Crystal; Symmetry; Case; Theory; Remark; Result
BaLa3Ac2Ga2Te4; P4/mmm; -; ML-r2SCAN+rVV10; -; predicted energy gap 0.00 eV
In0.25Al0.75Sb/In0.875Al0.125As on InP(001); -; -; ML-HSE06 + spin-orbit coupling; this method failed a lab check; VBM of In₀.₂₅Al₀.₇₅Sb relative to In₀.₈₇₅Al₀.₁₂₅As 0.63 eV
monolayer HfS2 on Td-WTe2; -; -; ML-r2SCAN+rVV10 with HSE06 band edges; this method failed a lab check; Schottky barrier Φ_n 0.24 eV
KSb; P21/c; Sn on Sb's site; ML-r2SCAN+rVV10 with HSE06 band edges; further charges may be stable; ε(0/-) − E_v 0.80 eV